Calculated results with some random noise added

[approximate r²SCAN] fluorite-type CaF₂ (No. 225), vacancy-assisted diffusion of substitutional Sc on Ca sites, -1 charge state: 3D migration barrier = 2.29 eV
[approximate HSE] zincblende InP (No. 216), Cu diffusing interstitially, +1 charge state: 3D migration barrier = 0.56 eV
[approximate r²SCAN] zincblende ZnS (No. 216), W diffusing interstitially, neutral (remark: The program warned of excitonic_instability at the lowest form or on the highest hop, so an electronic state may not be the lowest; At the highest saddle the closed shell isn't the lowest electronic state; If the spin changes on the way, to 4 unpaired electrons, the barrier in r2SCAN could be as low as 0.61 eV; If the spin changes on the way, to 4 unpaired electrons, the barrier in HSE06 could be as low as 0.64 eV; If the spin changes on the way, to 2 unpaired electrons, the barrier in r2SCAN in the smaller cell could be as low as 0.98 eV): 3D migration barrier = 1.53 eV
[approximate r²SCAN] 3C-SiC (No. 216), vacancy-assisted diffusion of substitutional B on C sites, +1 charge state: 3D migration barrier = 5.44 eV
[approximate HSE] garnet Y₃Al₅O₁₂ (No. 230), Mo diffusing interstitially, +2 charge state, unpaired electrons: 2: 3D migration barrier = 0.93 eV
[approximate r²SCAN] diamond-cubic C (No. 227), Zn diffusing interstitially, neutral (remark: At the lowest form the closed shell isn't the lowest electronic state; In r2SCAN, at the lowest form, the triplet lies only -0.04 eV from the closed shell before it relaxes, and no path was calculated in it): migration energy (E_m) parallel to [1 0 1̄] = 2.06 eV
[approximate r²SCAN] diamond-cubic Ge (No. 227), Zn diffusing interstitially, neutral (remark: At the lowest form or the saddle a carrier is only weakly bound, and spreads over much of the supercell): 3D migration barrier = 0.84 eV
[approximate r²SCAN] α-quartz GeO₂ (No. 152), vacancy-assisted diffusion of substitutional N on O sites, +1 charge state (remark: r2SCAN's barrier changed by -0.34 eV from the smaller supercell to the larger, so it may not be converged in the cell's size; In r2SCAN a form with the empty site further from the guest, or the host further rearranged, lies up to 1.4 eV below the lowest compact form; The r2SCAN search in 243 sites also met a path whose top is at only about 2.0 eV): 3D migration barrier = 3.38 eV
[approximate r²SCAN] SiGe (F-43m), K migration by the interstitial mechanism, ordered zinc-blende, charge +1: 3D migration barrier = 1.69 eV
[approximate r²SCAN] SrTiO3 (I4/mcm), In migration by the interstitial mechanism, tetragonal, charge +3: 3D migration barrier = 0.22 eV
[approximate r²SCAN] SnO2 (P42/mnm), Ti migration by the interstitial mechanism, rutile, charge +4 (remark: The lowest form's or the saddle's largest moves, in the smaller cell and then in HSE06, add up to over 0.8 Å, so HSE06's value is less sure): migration energy (E_m) parallel to [0 0 1] = 0.15 eV
[approximate HSE] Sc2O3 (Ia-3), Ta migration by the interstitial mechanism, bixbyite, charge +2, unpaired electrons: 3 (remark: If the spin changes on the way, to 1 unpaired electrons, the barrier in r2SCAN could be as low as 2.02 eV; If the spin changes on the way, to 1 unpaired electrons, the barrier in HSE06 could be as low as 2.12 eV): 3D migration barrier = 2.93 eV